Cd3BeSe4 in P-43m, Ta on Cd's site by ML-HSE06 (remark: further charges may be stable) => transition level above valence band (+1/0) 2.00 eV
BaSi6N8 in Imm2, S atom occupying a N lattice site by ML-HSE06 (remark: further charges may be stable) => transition level above valence band (+1/0) 3.89 eV
Cu2BaGeS4 in P3121, Sb atom occupying a Ge lattice site by ML-r2SCAN with HSE06 band edges (remark: further charges may be stable) => transition level above valence band (+1/0) 1.19 eV
RbOH·H2O in Cmc21, Ba atom occupying a Rb lattice site by ML-HSE06 (remark: further charges may be stable) => transition level above valence band (+1/0) 6.16 eV